Machine-learning estimates, not calculations

Fd-3m LuIr2(111) on I4/mmm Pt2Si(101) by estimated r2SCAN+rVV10 → work of separation W_sep 3.51 J/m2
Fm-3m Na2Se(111) on Fm-3m Li3Sb(111) by estimated r2SCAN+rVV10 → work of separation W_sep 0.68 J/m2
yttrium pyrogermanate (001)/barium bromide (100) stack by estimated r2SCAN+rVV10 → work of separation W_sep 0.72 J/m2
TiGa₃ (101)/Ba₃SnO (100) stack by estimated r2SCAN+rVV10 → work of separation W_sep 1.56 J/m2
IrGe (001)/Gd₂BiO₂ (101) stack by estimated r2SCAN+rVV10 → work of separation W_sep 1.65 J/m2
SrHg (100)/neodymium oxytelluride (103) stack by estimated r2SCAN+rVV10 (remark: this method failed a lab check: work of separation) → work of separation W_sep 0.93 J/m2
calcium oxide (001) with a calcium (001) overlayer by estimated r2SCAN+rVV10 (remark: this method failed a lab check: a work of adhesion's change between two substrates) → work of separation W_sep 0.53 J/m2
ScPt (110)/lithium iodide (100) stack by estimated r2SCAN+rVV10 (remark: this method failed a lab check: work of separation) → work of separation W_sep 0.52 J/m2